Estimates, from a fitted model

# ML-estimated thermal conductivity [W/m·K]; ML-estimated Debye temperature [K]; ML-estimated melting point [K]; ML-estimated highest optical phonon frequency [cm-1]
Mg2Ge0.87Si0.13 | 4.08, 490, 1337, 270
VBi3 | 5.5, 129, 813, 180
LaCo0.2Fe0.8In5 | 22.5, 224, 1176, 190
Cd1.45Y0.33In0.77Sn0.45O4 | 2.82, 373, 1707, 660
Pb4Se3O13 | 1.25, 234, 1062, 850
GeNa3P7 | 2.15, 336, 896, 500
MgCr2Se4 (space group Fd-3m) | 3.35, 265, 1557, 310
Mg3LaBi2O9 | 2.58, 437, 1645, 670